Output of a DFT surrogate.

formula & symmetry & system & theory & remark & result \\
\hline
Hf4Al6InCu2(11-20) surface & R-3m, No. 166 & - & ML-r²SCAN+rVV10 & - & work function 4.4 eV \\
NaHg8Cd3Se12(01-13) surface & P-3m1, No. 164 & - & ML-r²SCAN+rVV10 & - & surface energy 0.4 J/m2 \\
amorphous B52La29Al10Co9 oxide & - & - & ML-r²SCAN with HSE06's shift & a learned potential made the glass; this method failed a lab check & estimated Tauc gap 5.1 eV \\
rubidium triiodide & Pnma, No. 62 & H interstitial defect (H(i)) & ML-r²SCAN+rVV10 with HSE06 band edges & further charges may be stable & transition level above valence band (0/-1) 1.3 eV \\
BaTcO4Br & C2/m, No. 12 & - & ML-r²SCAN & - & static dielectric constant 7 \\
caesium arsenide & Pnma, No. 62 & - & ML-r²SCAN+rVV10 & - & hole mass 2.3 m_e \\
tin(101)/1L α-In2Se3 (octahedral indium down) contact & - & - & ML-r²SCAN+rVV10 with HSE06 band edges & this method failed a lab check & electron barrier -0.5 eV \\
Sr2Ga3 & Fdd2 & - & ML-r²SCAN, from the Fermi surface & - & mean plasma frequency 2.6 eV \\